Neural-network predictions for known or invented materials (not first-principles results).

When a film of V(111) [Im-3m] on InSe(0001) [P63/mmc] is calculated with ML-r2SCAN+rVV10 with HSE06 band edges (remark: this method failed a lab check), the electron barrier is 0.70 eV.
We ran ML-r2SCAN meta-GGA on a neutral tungsten monovacancy in BaO7W2 (No. 14) (W-rich conditions) and found that its formation energy is 12.89 eV.
When the (010) surface of BaGa2Sb2 (Pnma) is calculated with ML-r2SCAN+rVV10, the surface energy is 0.67 J/m2.
When AsBa2BiGe (No. 11) is calculated with ML-r2SCAN+rVV10, the formation energy is -0.90 eV/atom.
When a (100)-oriented surface of Cu2HgSe3SnTe (No. 8) is calculated with ML-r2SCAN meta-GGA, the surface energy is 0.29 J/m2.
We ran ML-r2SCAN meta-GGA on largely disordered CrMg on amorphous HfO2 (remark: a learned potential made the glass; this method failed a lab check) and found that its effective work function is 3.39 eV.
When the amorphous HfSiO4/BaSi3 interface is calculated with ML-r2SCAN meta-GGA (remark: a learned potential made the glass; this method failed a lab check), the effective work function is 3.64 eV.
When a (111)-oriented surface of MnNiO2 (No. 12) (from the bulk band edges) is calculated with ML-HSE06 hybrid DFT, the ionization energy is 4.85 eV.
When Cd(0001) on MgSiN2(010) (β-NaFeO2 structure) is calculated with ML-r2SCAN+rVV10 with HSE06 band edges, the electron barrier is 2.78 eV.
We ran ML-r2SCAN meta-GGA on AcK3O8P2 (No. 11) and found that its static dielectric constant is 9.6.
When monolayer WSSe (Se side down) on Tl(10-10) is calculated with ML-r2SCAN+rVV10 with HSE06 band edges (remark: this method failed a lab check), the electron barrier is 0.59 eV.
We ran ML-r2SCAN+rVV10 on monolayer PtSe2 on Ag(111) and found that its unrelaxed work of separation is 0.90 J/m².
We ran ML-HSE06 hybrid DFT on Ca6Cd4Mo2O19Y2 (No. 2) and found that its predicted band gap is 3.39 eV.
We ran ML-r2SCAN+U on Fe3MnO12Sc4 (No. 6) and found that its mean electron effective mass is 7.6 m_e.
When a film of AlN(10-10) [P63mc] on Ge(110) [Fd-3m], fit 2 is calculated with ML-r2SCAN+rVV10 (remark: this method failed a lab check), the work of separation is 1.63 J/m².
When a vanadium antisite on the rubidium site in Cl8ORb2TeV2 (No. 38) is calculated with ML-HSE06 hybrid DFT (remark: further charges may be stable), the transition level above valence band (0/-1) is 2.09 eV.